Estimated by a model fitted to DFT

According to ML-estimated r²SCAN+rVV10, cubic Cu₃NbS₄(100) covered by cubic Nb₃Au(110) (remark: this method failed a lab check: work of separation) has a work of separation W_sep of 2.65 J/m2.

At the ML-estimated r²SCAN+rVV10 level, cubic ScNi₂(100) covered by cubic TmAu(110) shows a work of separation W_sep of 2.94 J/m2.

According to ML-estimated r²SCAN+rVV10, C2/m Nb6C5(11-1) on P42/nmc ZrO2(101) (remark: this method failed a lab check: work of separation) has a work of separation W_sep of 2 J/m2.

At the ML-estimated r²SCAN+rVV10 level, monoclinic Ni₃Sn₄(201̄) covered by hexagonal Hf(101̄0) shows a work of separation W_sep of 3.3 J/m2.

At the ML-estimated r²SCAN+rVV10 level, cubic Mo(111) covered by cubic ZrRh₃(110) shows a work of separation W_sep of 5.43 J/m2.

At the ML-estimated r²SCAN+rVV10 level, hexagonal HfB₂(101̄1) covered by cubic NdPt₂(110) shows a work of separation W_sep of 3.41 J/m2.

At the ML-estimated r²SCAN+rVV10 level, I4/mcm W5Si3(101) on P4/mbm Ta3B2(100) shows a work of separation W_sep of 5.07 J/m2.

At the ML-estimated r²SCAN+rVV10 level, rhombohedral GeTe(112̄0) covered by tetragonal Ba₂Nb₅O₉(001) (remark: this method failed a lab check: work of separation) shows a work of separation W_sep of 1.02 J/m2.

At the ML-estimated r²SCAN+rVV10 level, tetragonal InGaAs₂(100) [zincblende (110)] covered by rhombohedral KSmS₂(101̄4) shows a work of separation W_sep of 0.58 J/m2.

According to ML-estimated r²SCAN+rVV10, trigonal Ho₂O₂Se(0001) covered by tetragonal NbAs(101) (remark: this method failed a lab check: work of separation) has a work of separation W_sep of 1.34 J/m2.

At the ML-estimated r²SCAN+rVV10 level, tetragonal Pb₂ZrTiO₆(110) [perovskite (100)] covered by orthorhombic OsP₂(101) shows a work of separation W_sep of 1.45 J/m2.

According to ML-estimated r²SCAN+rVV10, orthorhombic BaGeO₃(001) covered by hexagonal Ru₂B₃(101̄2) (remark: this method failed a lab check: work of separation) has a work of separation W_sep of 1.33 J/m2.

According to ML-estimated r²SCAN+rVV10, orthorhombic DyCl₃(021) covered by cubic Xe(111) has a work of separation W_sep of 0.04 J/m2.

According to ML-estimated r²SCAN+rVV10, cubic Li₃NbO₄(110) covered by cubic AlAs(110) has a work of separation W_sep of 0.84 J/m2.

According to ML-estimated r²SCAN+rVV10, tetragonal LaSF(001) covered by cubic LaS(100) (remark: this method failed a lab check: work of separation) has a work of separation W_sep of 1.49 J/m2.

According to ML-estimated r²SCAN+rVV10, hexagonal Hf(101̄0) covered by hexagonal TaB₂(101̄1) has a work of separation W_sep of 4.01 J/m2.

At the ML-estimated r²SCAN+rVV10 level, orthorhombic SrZnO₂(001) covered by tetragonal NbP(001) (remark: this method failed a lab check: work of separation) shows a work of separation W_sep of 2.32 J/m2.

According to ML-estimated r²SCAN+rVV10, rhombohedral Fe₂O₃(101̄1) covered by tetragonal Li₂CN₂(101) has a work of separation W_sep of 1.11 J/m2.

According to ML-estimated r²SCAN+rVV10, cubic CuI(110) covered by orthorhombic LaYO₃(100) has a work of separation W_sep of 0.96 J/m2.

According to ML-estimated r²SCAN+rVV10, orthorhombic CaZrO₃(001) covered by monoclinic ZrTe₃(001) (remark: this method failed a lab check: work of separation) has a work of separation W_sep of 0.43 J/m2.

According to ML-estimated r²SCAN+rVV10, Fm-3m Ir(111) on P63/mmc NiAs(10-11) has a work of separation W_sep of 3.25 J/m2.

At the ML-estimated r²SCAN+rVV10 level, orthorhombic PdSi(111) covered by cubic ScNi₂(100) shows a work of separation W_sep of 3.78 J/m2.

At the ML-estimated r²SCAN+rVV10 level, Pm-3m Ti3AlN(111) on R-3m B6P(0001) (remark: this method failed a lab check: work of separation) shows a work of separation W_sep of 4.79 J/m2.

At the ML-estimated r²SCAN+rVV10 level, cubic Ge(100) covered by orthorhombic ZrSi₂(001) (remark: this method failed a lab check: work of separation) shows a work of separation W_sep of 1.61 J/m2.

According to ML-estimated r²SCAN+rVV10, hexagonal InN(101̄0) covered by cubic CoS₂(100) (remark: this method failed a lab check: work of separation) has a work of separation W_sep of 1.17 J/m2.

At the ML-estimated r²SCAN+rVV10 level, Pnma Ru2Si(010) on R-3c LaAlO3(10-14) (remark: this method failed a lab check: work of separation) shows a work of separation W_sep of 1.68 J/m2.

At the ML-estimated r²SCAN+rVV10 level, hexagonal PbI₂(0001) covered by monoclinic Al₂O₃(100) shows a work of separation W_sep of 0.22 J/m2.

At the ML-estimated r²SCAN+rVV10 level, Pmn21 WTe2(001) on P63mc ZnO(10-10) (remark: this method failed a lab check: work of separation) shows a work of separation W_sep of 0.45 J/m2.

At the ML-estimated r²SCAN+rVV10 level, trigonal Ni₂In₃(0001) covered by tetragonal Ta₂Ni(110) shows a work of separation W_sep of 3.47 J/m2.

According to ML-estimated r²SCAN+rVV10, orthorhombic SrY₂O₄(100) covered by tetragonal HfSiO₄(100) has a work of separation W_sep of 1.23 J/m2.

According to ML-estimated r²SCAN+rVV10, orthorhombic Cs₂S₃(110) covered by cubic Co(100) (remark: this method failed a lab check: work of separation) has a work of separation W_sep of 1 J/m2.

At the ML-estimated r²SCAN+rVV10 level, tetragonal CaO₂(001) covered by cubic KI(100) shows a work of separation W_sep of 0.26 J/m2.